Estimated by a model fitted to DFT

film of Pm-3m VRh3(111) on R-3m NaErS2(10-14); estimated r2SCAN+rVV10 (remark: this method failed a lab check: work of separation); work of separation: 1.6 J/m²
film of Fd-3m HfMo2(100) on Pnma Sb2S3(100); estimated r2SCAN+rVV10 (remark: this method failed a lab check: work of separation); work of separation: 3.7 J/m²